Machine-learning estimates, not calculations

Calculations on Fm-3m RbBr(110) on P42/nmc HfO2(101) with estimated r2SCAN+rVV10 yield a work of separation per unit area of 0.45 J/m².